Estimated by a model fitted to DFT

Within estimated r2SCAN+rVV10, Mg2V2O7 (001) (P-1) on a MoS2 (0001) (P63/mmc) substrate is found to have a work per unit area to separate the interface into two free surfaces of 0.3 J m⁻².

YMg (100) (Pm-3m) on a Cu2GeTe3 (101) (Imm2) substrate was studied in estimated r2SCAN+rVV10, where its work per unit area to separate the interface into two free surfaces equals 2.83 J m⁻².

Ti2InN (0001) (P63/mmc) on a Ni2B (110) (I4/mcm) substrate was studied in estimated r2SCAN+rVV10, where its work per unit area to separate the interface into two free surfaces equals 4.99 J m⁻².

ThNi2 (10-11) (P6/mmm) on a NdS (100) (Fm-3m) substrate was studied in estimated r2SCAN+rVV10, where its work per unit area to separate the interface into two free surfaces equals 1.62 J m⁻².

NbAu2 (10-10) (P6/mmm) on a TaN (10-11) (P-6m2) substrate was studied in estimated r2SCAN+rVV10, where its work per unit area to separate the interface into two free surfaces equals 4.65 J m⁻².

C (111) (diamond structure) with a Cu3Au (111) overlayer was studied in estimated r2SCAN+rVV10 (remark: this method failed its lab check), where its reversible work per unit area to separate the interface into two free surfaces equals 1.3 J m⁻².

In (101) (I4/mmm) on an YIr2 (100) (Fd-3m) substrate was studied in estimated r2SCAN+rVV10, where its work per unit area to separate the interface into two free surfaces equals 2.75 J m⁻².

YSi2 (103) (I41/amd) on a TiSb2 (101) (I4/mcm) substrate was studied in estimated r2SCAN+rVV10, where its work per unit area to separate the interface into two free surfaces equals 1.41 J m⁻².

MoTe2 (001) (P21/m) on a ThSiO4 (110) (I41/amd) substrate was studied in estimated r2SCAN+rVV10 (remark: this method failed a lab check: work of separation), where its work per unit area to separate the interface into two free surfaces equals 0.31 J m⁻².

Within estimated r2SCAN+rVV10, NiSi (111) (Pnma) on a Rb2PtS2 (011) (Immm) substrate (remark: this method failed a lab check: work of separation) is found to have a work per unit area to separate the interface into two free surfaces of 0.97 J m⁻².

P63/mmc Mg(0001) on I41/a CaMoO4(001) was studied in estimated r2SCAN+rVV10 (remark: this method failed a lab check: work of separation), where its work per unit area to separate the interface into two free surfaces equals 0.8 J m⁻².

Pnma Cr3C2(100) on Pa-3 CuS2(100) was studied in estimated r2SCAN+rVV10, where its work per unit area to separate the interface into two free surfaces equals 3.65 J m⁻².

Within estimated r2SCAN+rVV10, Pd3Sn (110) (Pm-3m) on a Cu3NbSe4 (110) (P-43m) substrate (remark: this method failed a lab check: work of separation) is found to have a work per unit area to separate the interface into two free surfaces of 1.46 J m⁻².

SiO2 (001) (α-cristobalite structure) with a Pt3Sn (111) overlayer was studied in estimated r2SCAN+rVV10 (remark: this method failed a lab check: a work of adhesion's change between two substrates), where its reversible work per unit area to separate the interface into two free surfaces equals 1.58 J m⁻².

Within estimated r2SCAN+rVV10, CuInSe2 (110) (I-42d) on a Zn3P2 (100) (P42/nmc) substrate is found to have a work per unit area to separate the interface into two free surfaces of 1.24 J m⁻².

Within estimated r2SCAN+rVV10, VN (100) (Fm-3m) on a BaZrO3 (110) (Pm-3m) substrate (remark: this method failed a lab check: work of separation) is found to have a work per unit area to separate the interface into two free surfaces of 1.14 J m⁻².